Machine-learning estimates, not calculations

Calculations on Ag on Si's site next to F on O's site in α-quartz SiO2 with ML-HSE06 yield a binding energy of the complex formed via Ag_Si(-3) + F_O(-1) → Ag_Si–F_O(-4) of -0.35 eV.
Calculations on a K_Zr substitution paired with a vacant O site in monoclinic ZrO2 [P21/c] with ML-estimated HSE06 (remark: shallow levels aren't counted) yield a -1/-2 level relative to the VBM of 4.57 eV.